In place of calculations or measurements, all entries below give a machine-learned model's estimate of what the named method would yield. Some random noise has been added.

Using ML-estimated r2SCAN, we find that the segregation energy per dopant atom for a substitutional Sb atom at the boundary between Si(001) and a film of Ni3Sn4 (remark: an idealized interface) is about -0.75 eV.
In the case of the Pb(111)/β-YF3-type YF3(111) interface after the addition of 1.0e15 atoms/cm² of S (remark: this method failed a lab check: a work of adhesion's change between two substrates), the work of adhesion (energy per area to part the interface into relaxed surfaces, leaving the impurity where the energy is lower) from ML-estimated r2SCAN+rVV10 is about 0.4 J/m2.
ML-estimated r2SCAN+rVV10 predicts the work of separation for Sb(0001) on FeB-type TiSi(210) with B at an areal density of 8.2 nm^-2 between them (remark: this method has passed no lab check, and failed one on pairs that react) to be 1.1 J/m².
What does ML-estimated r2SCAN+rVV10 give for the relaxed interfacial work of separation of an interface holding 0.20 ML of O between Zn(0001) and Ta2C(01-12) (anti-CdI2 structure) (remark: this method has passed no lab check, and failed one on pairs that react)? 1.7 J/m2.
If ML-estimated r2SCAN is used for H at an interstitial site at the junction of ScGe and Si(110) (remark: an idealized interface), the resulting segregation energy is -1.28 eV.
For the pair binding energy of Al on the B sublattice adjacent to a single N interstitial in BN (P63/mmc) (remark: all defects neutral), ML-estimated HSE06 yields about 1.0 eV.
When the amorphous HfO1.22N0.52/SiGe(001) interface with interstitial Fe (remark: an idealized interface; a learned potential made the glass) is treated with ML-estimated r2SCAN, the interface segregation energy (referenced to the dopant inside the semiconductor, negative if the best interface site attracts it) is -0.60 eV.
Q: What is the ML-estimated r2SCAN relaxed separation work (lower of the values for leaving the impurity on the film or on the substrate) for the Mo(110)/ScPO4(100) (zircon structure) stack with 3.9e14 atoms/cm² of O between the layers (remark: not checked against measurements)? A: about 0.70 J/m2.
The ML-estimated r2SCAN+rVV10 functional places the work of separation after relaxation for the interface between Ru(0001) and baddeleyite-type HfO2(111) containing 7.2 H atoms per square nanometre (remark: this method failed a lab check: a work of adhesion's change between two substrates) at about 1.0 J/m².
The value we adopt for the ML-estimated HSE06 interstitial trapping energy (energy before capture minus energy after, neutral charge states throughout) of the Be3V complex in Si (Fd-3m) after capturing an extra O atom between lattice sites is about 2.93 eV.
The ML-estimated HSE06 result for the defect-pair binding energy (all species neutral, positive for attraction) of interstitial S and Y on the Ga sublattice side by side in GaN is 0.6 eV.
The ML-estimated HSE06 value of the binding energy (neutral pair relative to its separate neutral parts, positive if bound) for germanium in which a single vacancy has captured an extra Au atom between lattice sites is about 2.9 eV.
